Q: What does ML-DFT (r2SCAN) give for intermetallic Zr5Ir3Au7 (P-421m, No. 113)?
A: The ε_2 at 1.5 eV excluding the intraband (Drude) term is 22.7.

Task: estimate the ML-DFT (r2SCAN) result for La2Pd6As3 (P-62m).
Answer: ε_2 at 1.5 eV excluding the intraband (Drude) term 23.6

Task: estimate the ML-DFT (r2SCAN) result for tantalum ruthenium boride (Ta3Ru5B2) (P4/mbm, No. 127).
Answer: ε_2 at 1.5 eV excluding the intraband (Drude) term 19.1

Q: What does ML-DFT (r2SCAN) give for intermetallic FeMg2Pd4Al (R-3m, No. 166)?
A: The ε_2 at 1.5 eV excluding the intraband (Drude) term is 16.9.